Output of a DFT surrogate for materials that may not exist

| Compound | Space group | Functional | Result |
|---|---|---|---|
| InAs0.5P0.5/InP on In0.0625Ga0.9375Sb(001) | - | ML-HSE06 + spin-orbit coupling | estimated bandgap of the second layer 0.85 eV |
| LiFe8Ni3Pt4 | Pmm2, No. 25 | ML-DFT (r2SCAN) | density 11.4 g/cm3 |
| La2Pt2Rh | P4/mbm, No. 127 | ML-DFT (r2SCAN) | estimated energy gap including spin-orbit interaction 0.00 eV |
| PdCu5Au6 | Immm, No. 71 | ML-DFT (r2SCAN) | DOS at the Fermi level 0.283 per eV per atom |
| Ni3CuC2 | P6/mmm | ML-DFT (PBEsol) | DOS(EF) 0.65 per eV per atom |
| La4SnCGa | Cmcm, No. 63 | ML-DFT (r2SCAN) | intensity reflection coefficient at 633 nm 46.2 % |
| InHfP | Pnma, No. 62 | ML-DFT (r2SCAN) | longitudinal acoustic velocity 3.95 km/s |
| Bi3GaO6 | P2_1/c, No. 14 | ML-r2SCAN shifted to the HSE06 gap + spin-orbit coupling | Abbe value 10.4 |